# Neural-network predictions for known or invented materials (not simulated directly)

Q: What does ML-r²SCAN, from the Fermi surface give for Ba₄CoRu (space group Amm2, orthorhombic)?
A: The ⟨ω_p⟩ is 1.61 eV.

Q: What does ML-r2SCAN give for NiP3 on InGaAs2(110)?
A: The specific interface energy γ_i is 0.85 J/m².

Q: What does ML-r2SCAN give for Na₅ScTl₅Zn₂Pd₁₁ (space group Cmm2, orthorhombic)?
A: The shear modulus μ is 24.5 GPa.

Task: estimate the ML-HSE06 result for thortveitite-type dicobalt diphosphate.
Answer: ε_inf 3.07

Task: estimate the ML-HSE06 result for Mg₂HgTe₃ (space group P222, orthorhombic).
Answer: estimated bandgap energy 1.97 eV

Q: What does ML-r²SCAN+rVV10 give for a-Zr₁₈Ti₈.₃Hf₇O₆₆.₇ (remark: a learned potential made the glass)?
A: The dens. is 6.02 g/cm³.

Q: What does ML-PBE0 give for dodecacalcium hepta-aluminate (space group I-4, tetragonal)?
A: The ε_inf is 2.50.

Task: estimate the ML-r2SCAN result for Rh₃Se₈ on a Ga₂AsP(110) substrate.
Answer: specific interface energy γ_i 0.56 J/m²

Q: What does ML-r2SCAN give for amorphous As68Y29Al3 oxynitride with 44% N (remark: a learned potential made the glass)?
A: The static dielectric constant is 15.1.

Q: What does ML-r²SCAN with HSE06 band edges give for nitrogen at the selenium position in CGSe (space group I-42d, tetragonal) (growth conditions most conducive to defect formation) (remark: further charges may be stable)?
A: The formation energy with the Fermi level at midgap is 1.86 eV.

Task: estimate the ML-r²SCAN+rVV10 result for an Ag(111)/PdSi(011) stack (remark: this method failed a lab check).
Answer: ideal work of separation (W_sep) 2.15 J/m²

Task: estimate the ML model of the study of a defect (r²SCAN, against HSE06's band edges) result for Ta on Zr's site in ZrO2 (space group Pca21) (remark: further charges may be stable).
Answer: defect formation energy (DFE) with E_F at the center of the band gap, under defect-favoring growth conditions -0.96 eV

Q: What does ML-r²SCAN with HSE06 band edges give for Zr₂Si on a Ga₂AsSb(110) substrate (remark: this method failed a lab check)?
A: The Schottky barrier height for electrons is 0.07 eV.

Q: What does ML-r²SCAN+rVV10 give for the (010) KCuPaTe₃ surface (space group Cmcm, orthorhombic)?
A: The VBM depth below vacuum is 2.54 eV.

Q: What does ML-r2SCAN give for La₄IrCu₃ (space group Pmm2, orthorhombic)?
A: The E_f is -0.34 eV atom⁻¹.

Task: estimate the ML-r²SCAN+rVV10 result for a neutral vacancy on the copper sublattice in Rb₃Cu₃As₂ (space group R-3m, rhombohedral) (in the copper-rich limit).
Answer: ΔE_f 0.89 eV

Task: estimate the ML-r2SCAN result for the (001) ThAuAl₂ surface (space group Cmcm, orthorhombic).
Answer: E_surf 1.31 J/m²

Q: What does ML-HSE06 give for YTi₂Ru₃ (space group P4/mmm, tetragonal)?
A: The estimated bandgap energy is 0.00 eV.

Task: estimate the ML-r2SCAN result for the (105) surface of GeHf2 (space group I4/mmm).
Answer: workfunction 3.90 eV

Task: estimate the ML-r²SCAN+rVV10 with HSE06 band edges result for the α-MoB(001)/cubic CdS(100) interface (remark: this method failed a lab check).
Answer: Schottky barrier height for electrons 0.64 eV

Q: What does ML-r2SCAN give for a neutral vacancy on the silver sublattice in Sc₃Ag₂Al (space group P4/mmm, tetragonal) (in the silver-rich limit)?
A: The ΔE_f is 1.32 eV.

Q: What does ML-r2SCAN give for a-SiB₀.₅₆₈C₀.₅₄₅N₀.₁₅₉ (mass density 2.307 g cm⁻³) (remark: a learned potential made the glass)?
A: The static dielectric constant is 15.3.

Task: estimate the ML-HSE06 result for silicon at the gallium position in Ga₄SnO₈ (space group C2/m, monoclinic) (remark: further charges may be stable).
Answer: (+/0) CTL above the VBM 4.00 eV

Task: estimate the ML-r2SCAN result for Mn₆RuGe (space group P4/mmm, tetragonal).
Answer: bulk elastic modulus 105 GPa

Q: What does ML-r²SCAN+rVV10 give for P-6m2 NbN(10-10) on Cc Ga2S3(010) (remark: this method failed a lab check)?
A: The separation work is 0.43 J/m².

Q: What does ML-HSE06 + SOC give for Al0.4375Ga0.5625As/In0.3125Al0.25Ga0.4375As on Al0.375Ga0.625As(001) (remark: this method failed a lab check)?
A: The conduction band offset of the second layer with respect to the first layer is -0.40 eV.

Q: What does ML-r²SCAN+rVV10 give for Si₉H₁₆TlNaO₉ (space group R-3m, rhombohedral)?
A: The bulk elastic modulus is 17.5 GPa.

Q: What does ML-r²SCAN+rVV10 give for a Ce(111)/N-terminated tungsten carbide-type TaN(10−12) stack (remark: this method failed a lab check)?
A: The ideal work of separation (W_sep) is 3.39 J/m².

Q: What does ML-HSE06 give for the (310) Mg₃O₂Se surface (space group Cmc2₁, orthorhombic) (from the bulk band edges)?
A: The VBM depth below vacuum is 6.20 eV.

Q: What does ML-r2SCAN give for the (110) Hf₂Ni₂AlAs surface (space group I-42d, tetragonal) (from the bulk band edges)?
A: The VBM depth below vacuum is 4.38 eV.

Q: What does ML-r²SCAN+rVV10 give for the (105) TaNi₃Zn₂ surface (space group P4/mmm, tetragonal)?
A: The workfunction is 4.82 eV.

Task: estimate the ML-r²SCAN+rVV10, quasi-harmonic to first order result for Dy₂Ni₂Pb (space group P31m, trigonal).
Answer: mean linear thermal expansion coefficient at 300 K from r2SCAN 12.4 ppm/K